Properties predicted by machine learning for known or invented materials (not simulated directly).

Calculations on the La3S4–β-Ga2O3(001) interface with ML-r2SCAN meta-GGA yield an interface energy of -0.63 J/m².
With ML-r2SCAN+rVV10, we obtain for bilayer GeF4 (remark: this method failed a lab check) a work of separation of 0.318 J/m².
Calculations on TbBi2O4F in #123 with ML-r2SCAN meta-GGA yield a static dielectric constant of 29.4.
Calculations on Ti3Sn3Os2O16 in #25 with ML-r2SCAN+rVV10 yield a hole mass of 2.75 m_e.
Calculations on a (101) slab of BaMo2N2 in #140 with ML-r2SCAN meta-GGA yield a work function of 2.63 eV.
Calculations on Ba2MgAu4Ga3 in #11 with ML-r2SCAN meta-GGA yield a shear modulus of 16.3 GPa.
With ML-r2SCAN meta-GGA, we obtain for a (01-15) slab of CaBi2PtO6 in #146 (from the bulk band edges) an ionization potential of 5.10 eV.
With ML-r2SCAN+D3, we obtain for amorphous GaAsTeSe (atomic ratio Ga:As:Te:Se = 9:67:6:18) (remark: a learned potential made the glass) an estimated gap without tail states of 1.33 eV.